Estimates for ideal, clean interfaces

Compound & Theory & Remark & Work of separation [J m-2] \\
\hline
BeO(11−20) covered by V(110) & ML-predicted r2SCAN+rVV10 & this method failed a lab check: a work of adhesion's change between two substrates & 1.52 \\